ScIr₆Sn (Fm3̄m) was studied in ML-r2SCAN, where its predicted band gap equals 0.00 eV.
BAs(001) contacted by HfOs was studied in ML-r2SCAN, where its interface energy equals 1.18 J/m².
Within ML-r2SCAN+D4, HfCr2Cu4Sb5O4 (Pmc21) is found to have a shear modulus of 29.3 GPa.
Within an ML model of a dielectric-dependent hybrid with spin–orbit coupling, the junction between La₀.₅Y₀.₅Al₀.₂₅Sc₀.₇₅O₃ and NaNbO₃ on a (001) Ba₀.₅Pb₀.₅TiO₃ substrate (remark: this method failed a lab check) is found to have an electron barrier from the first layer into the second of -3.11 eV.
Within ML-r2SCAN+rVV10, amorphous Hf90La10 oxynitride with 19% N (remark: a learned potential made the glass) is found to have a formation energy of -3.34 eV/atom.
a-Ge₂₄.₂Zr₇.₅Ba₂.₄O₆₅.₉ was studied in ML-r2SCAN+rVV10 (remark: a learned potential made the glass), where its formation energy equals -2.23 eV/atom.
Within an ML model of a dielectric-dependent hybrid with spin–orbit coupling, Y0.5La0.5InO3/SrHf0.5Sn0.5O3 on SrTiO3(001) (remark: this method failed a lab check) is found to have a hole barrier from the first layer into the second of 0.96 eV.
Within an ML model of a dielectric-dependent hybrid with spin–orbit coupling, the junction between La₀.₅Y₀.₅Al₀.₅In₀.₅O₃ and Sr₀.₅Pb₀.₅Hf₀.₅Ge₀.₅O₃ on a (001) SrTiO₃ substrate (remark: this method failed a lab check) is found to have a hole barrier from the first layer into the second of -0.89 eV.
the junction between InGaAs (In fraction 0.6875) and In₀.₁₂₅Al₀.₅₆₂₅Ga₀.₃₁₂₅As₀.₁₂₅Sb₀.₈₇₅ on a (001) InAs substrate was studied in ML-HSE06 with spin–orbit coupling (remark: this method failed a lab check), where its electron barrier from the first layer into the second equals 1.30 eV.
NASICON-type RbTi₂(PO₄)₃ was studied in ML-r2SCAN, where its shear modulus equals 62 GPa.
The (100) face of NiFeS₂O₈ (C2/c) was studied in ML-r2SCAN, where its adsorption energy of H by r2SCAN equals 0.18 eV.
Within ML-HSE06 on a learned potential's paths, O vacancy (V_O) diffusion in C₁₁H₂₃N₃OS₂ (P1̄) (ion charge: -2, path: the easiest) is found to have a migration barrier of 1.18 eV.